1. hexagonal Co(101̄0)/hexagonal Al₄SiC₄(101̄0): ML-r2SCAN+rVV10 with HSE06 band edges (remark: this method failed a lab check) φBn 0.8 eV
2. orthorhombic NiSb₂(110)/tetragonal AgInS₂(101): ML-r2SCAN+rVV10 with HSE06 band edges (remark: this method failed a lab check) φBn 0.4 eV
3. cubic Co₂FeAl(100)/cubic BAs(111)A, lattice match 4: ML-r2SCAN+rVV10 with HSE06 band edges (remark: this method failed a lab check) φBn 1.2 eV
4. Pnma PdSi(011) on F-43m ScNiSb(110): ML-r2SCAN+rVV10 with HSE06 band edges (remark: this method failed a lab check) φBn 0.2 eV
5. orthorhombic NiGe(001)/orthorhombic Cu₂MgSiSe₄(110): ML-r2SCAN+rVV10 with HSE06 band edges (remark: this method failed a lab check) φBn 1.1 eV
6. cubic Ir(110)/cubic Cs₂GeF₆(111): ML-r2SCAN+rVV10 with HSE06 band edges (remark: this method failed a lab check) φBn 2.5 eV
7. cubic ThN(100)/hexagonal MoS₂(0001): ML-r2SCAN+rVV10 with HSE06 band edges (remark: this method failed a lab check) φBn 0.5 eV
8. hexagonal Co(0001)/rhombohedral TlSbTe₂(0001): ML-r2SCAN+rVV10 with HSE06 band edges (remark: this method failed a lab check) φBn -0.3 eV
9. rhombohedral Ni₃S₂(101̄1)/cubic NiO(100): ML-r2SCAN+rVV10 with HSE06 band edges (remark: this method failed a lab check) φBn 2.6 eV
10. cubic Cu(110)/tetragonal CuGaS₂(101): ML-r2SCAN+rVV10 with HSE06 band edges (remark: this method failed a lab check) φBn 1.2 eV
11. cubic Nb₃Ge(100)/cubic K₂PtCl₆(100), lattice match 4: ML-r2SCAN+rVV10 with HSE06 band edges (remark: this method failed a lab check) φBn 0.8 eV
12. P-3m1 Ta2C(0001) on Fm-3m Rb2S(111): ML-r2SCAN+rVV10 with HSE06 band edges (remark: this method failed a lab check) φBn 1.0 eV